Estimates from a network trained on simulations for known or invented materials:

Calculations on a Sn contact to AlN(10-10) with ML-r²SCAN yield a specific interfacial energy of 1.94 J/m2. Calculations on PdZn on AlGaN2(000-1) with ML-r²SCAN yield a specific interfacial energy of 2.12 J/m2.